* La₂Mg₃Zn₃ [R3m]: ML-r²SCAN heat of formation -0.23 eV/atom
* In0.625Ga0.375As/In0.3125Al0.6875As on InP(001): ML-HSE06+SOC (remark: this method failed a lab check) valence band offset E_v(In₀.₆₂₅Ga₀.₃₇₅As) − E_v(In₀.₃₁₂₅Al₀.₆₈₇₅As) 0.32 eV
* Sc2Br2Cl [C2/m]: ML-r2SCAN+rVV10 hole effective mass 6.2 m_e
* AlCaRu₂ [P4/mmm]: ML-r2SCAN+rVV10 heat of formation -0.18 eV/atom
* amorphous (ZnO)₀.₃₆₇(SiO₂)₀.₂₇₈(SnO₂)₀.₂₄₄(In₂O₃)₀.₁₁₁: ML-r²SCAN (remark: a learned potential made the glass) total dielectric constant (electronic + ionic) 11.6
* amorphous Ti56Hf23Nb21 oxide: ML-r2SCAN with HSE06's shift (remark: a learned potential made the glass; this method failed a lab check) estimated Tauc-plot optical bandgap 4.11 eV
* Bi₃Ge₃LaS₉Se₃ [R3c], (101̄4) face, from the bulk band edges: ML-HSE06 E_vac − E_VBM 6.37 eV
* LaN₁₈Rb₃ [P1̄]: ML-r²SCAN hole effective mass 14.3 m_e
* LaTiTaN4 [P21/c]: ML-HSE06 estimated electronic band gap 1.56 eV
* MnO₆Pt₃ [Cmmm]: ML-r2SCAN+U (remark: without LO-TO splitting) highest-frequency Γ mode without LO–TO splitting 726 1/cm
* ErIr₃Mg₂ [P3̄m1]: ML-r²SCAN room-temperature resistivity 4.58 micro-ohm cm
* amorphous (SiO₂)₀.₆₇(MgO)₀.₃₃: ML-r²SCAN (remark: a learned potential made the glass) total dielectric constant (electronic + ionic) 5.72